Estimated by a model fitted to DFT

* Rh(111) on TaN-ended Ta2N(11−21) (ε-Fe2N structure): ML-r2SCAN+rVV10 (remark: this method has passed no lab check, and failed one on pairs that react) work of separation 5.2 J/m2